Machine-learning estimates, not calculations

Q: What does estimated r²SCAN+rVV10 give for Cmcm NbB(001) on I4/mmm Na2HgO2(001) (remark: this method failed a lab check: work of separation)?
A: The interface separation energy is 2.2 J m⁻².

Task: estimate the estimated r²SCAN+rVV10 result for an orthorhombic HfSi(210)/cubic BeSe(100) stack (remark: this method failed a lab check: work of separation).
Answer: interface separation energy 1.4 J m⁻²

Q: What does estimated r²SCAN+rVV10 give for a cubic Yb(111)/trigonal AlPO4(0001) stack (remark: this method failed a lab check: work of separation)?
A: The interface separation energy is 2.2 J m⁻².

Q: What does estimated r²SCAN+rVV10 give for a cubic Fe3O4(100)/cubic CdSe(110) stack (remark: this method failed a lab check: work of separation)?
A: The interface separation energy is 0.7 J m⁻².

Task: estimate the estimated r²SCAN+rVV10 result for P-6m2 WC(11-20) on P4/mmm FePt(100).
Answer: interface separation energy 4.7 J m⁻²

Q: What does estimated r²SCAN+rVV10 give for a cubic CoSi2(111)/trigonal HfTe2(0001) stack?
A: The interface separation energy is 0.5 J m⁻².

Task: estimate the estimated r²SCAN+rVV10 result for a cubic TbZn(110)/tetragonal Ag4SiO4(111) stack (remark: this method failed a lab check: work of separation).
Answer: interface separation energy 3.3 J m⁻²

Task: estimate the estimated r²SCAN+rVV10 result for a hexagonal ThIr5(11-21)/W(111) (Im-3m) stack.
Answer: interface separation energy 5.2 J m⁻²